Formula & Space group & Functional & Remark & Maximum zone-center phonon frequency (no LO-TO splitting) [cm^-1] \\
\hline
Pd2RhHf & P4/mmm, #123 & ML-DFT-r2SCAN & without LO-TO splitting & 213 \\
BiTiTaO6 & P-31c & ML-DFT-r2SCAN & without LO-TO splitting & 741 \\
FeGa25O39 & P1, #1 & ML-r²SCAN+U & without LO-TO splitting & 767 \\
CsK2RbO2 & Iba2 & ML-DFT-r2SCAN & without LO-TO splitting & 320 \\